Machine-learning estimates, not calculations

crystal  method  remark  work of separation [J/m²]
AlB2-type YbSi₂(101̄1)/tetragonal SrNb₄O₆(001) junction  ML-estimated r2SCAN+rVV10  -  0.98
C15 HfMo₂(111)/monoclinic Pt₃Si(110) junction  ML-estimated r2SCAN+rVV10  -  5.47
cubic ScB₁₂(110)/fcc Ag(110) junction  ML-estimated r2SCAN+rVV10  -  2.46
P4/mmm MnIr(110) on Pm-3m TmAu(110)  ML-estimated r2SCAN+rVV10  -  3.34
fcc Cu(110)/tetragonal TiAl₃(112) junction  ML-estimated r2SCAN+rVV10  -  3.31
tetragonal WSi₂(001)/cubic Rb₂SnCl₆(100) junction  ML-estimated r2SCAN+rVV10  this method failed a lab check: work of separation  0.29
orthorhombic InS(010)/rhombohedral RbErO₂(101̄4) junction  ML-estimated r2SCAN+rVV10  -  0.67
orthorhombic HfSi(001)/orthorhombic Zr₃AlN(001) junction  ML-estimated r2SCAN+rVV10  -  2.82
hexagonal Ru₇B₃(0001)/hexagonal LaCu₂(0001) junction  ML-estimated r2SCAN+rVV10  -  3.84
fcc Pt(111)/rhombohedral CuRhO₂(101̄4) junction  ML-estimated r2SCAN+rVV10  this method failed a lab check: work of separation  2.15
hexagonal Hf(101̄0)/orthorhombic TlF(001) junction  ML-estimated r2SCAN+rVV10  this method failed a lab check: work of separation  2.3
wolframite InNbO₄(010)/ε-ZnO₂H₂(001) junction  ML-estimated r2SCAN+rVV10  -  1.73